Estimates, from a fitted model

For each compound: ML-estimated electrical resistivity [μΩ cm]; ML-estimated polycrystalline bulk modulus [GPa]; ML-estimated shear modulus [GPa]; ML-estimated melting point T_m [kelvin]
RbNi₂S₂, 180, 40.1, 20, 1243
LiZr₃O, 50, 117, 60, 1811
ErFe₆Al₆, 100, 138, 80, 1602
Ta₂NiC, 50, 255, 110, 2242
V₂CuSe₄, 440, 86, 30, 1221
TaS, 45, 191, 100, 2243
Ga3In, 14, 52, 17, 366
Ni₂Ge, 38, 178, 49, 1310
Y₂Ni₂Pb, 41, 82, 32, 1368
SrFe₂Al₉, 130, 82, 51, 1372
GeAu₈, 21, 140, 19, 994
Ge₄Sr₂O, 120, 59, 33, 1173
EuCrSb₃, 150, 53, 25, 1148
CrAs₂, 160, 121, 80, 1324
NdGaMn, 270, 60, 33, 1313
Fd-3m Mn0.12Ir2Cd1.88O7, 569, 199, 65, 1441